These calculated values have been blurred a little, so none is exact

{"compound": "HfO2", "space_group": "Pca21", "system": "N on O's site next to Sr on Hf's site", "method": "approximate HSE06", "stabilization energy of the pair in N_O(-1) + Sr_Hf(-2) → N_O–Sr_Hf(-3) [eV]": -0.83}
{"compound": "cubic InP", "space_group": "F-43m", "system": "P occupying one In site adjacent to the Mg-on-In substitution", "method": "approximate HSE06", "binding energy (positive if they attract) (between neutral defects) [eV]": 1.32}
{"compound": "β-Si3N4", "system": "Si on N's site next to Ti on Si's site", "method": "approximate HSE06", "remark": "some electrons of Si_N–Ti_Si(-4) may be the host's own; Si_N–Ti_Si(-4) may not be converged", "complex binding energy for total charge -4 [eV]": 0.18}
{"compound": "alpha-quartz SiO2", "space_group": "P3221", "system": "substitutional C on the O site adjacent to an extra H atom between lattice sites", "method": "approximate HSE06", "binding energy associated with C_O(0) + H_i(+1) → C_O–H_i(+1) [eV]": 1.12}
{"compound": "monoclinic ZrO2", "space_group": "P21/c", "system": "nearest-neighbour pair of one Mg atom in place of a host Zr atom and the Ga_Zr substitutional defect", "method": "approximate HSE06", "remark": "the host may rearrange around Ga_Zr–Mg_Zr(-1)", "complex binding energy for total charge -1 [eV]": 1.34}
{"compound": "rhombohedral LaAlO3", "space_group": "R-3c", "system": "Mg-on-Al substitution immediately neighbouring Ca on the La sublattice", "method": "approximate HSE06", "0/-2 level, VBM-referenced [eV]": 0.8}
{"compound": "MoS2", "system": "interstitially diffusing Ar with charge 0, bulk 2H", "method": "approximate HSE06", "remark": "r2SCAN's barrier changed by -0.35 eV from the smaller supercell to the larger, so it may not be converged in the cell's size", "activation energy for migration (within the (0 0 1) plane) [eV]": 1.61}
{"compound": "HfZrO4", "space_group": "Pc", "system": "Al_Zr-Y_Zr pair, an ordered alloy", "method": "approximate HSE06", "remark": "the host may rearrange around Al_Zr–Y_Zr(+1); the host may rearrange around Al_Zr(+1)", "binding energy of the +1 complex [eV]": 1.46}